Surrogate-model predictions

We ran estimated r²SCAN+rVV10 on tetragonal CuInS<sub>2</sub>(101) covered by α-Ti<sub>3</sub>AlC<sub>2</sub>(0001) (remark: this method failed a lab check: work of separation) and found that its work of separation is 3.56 J/m².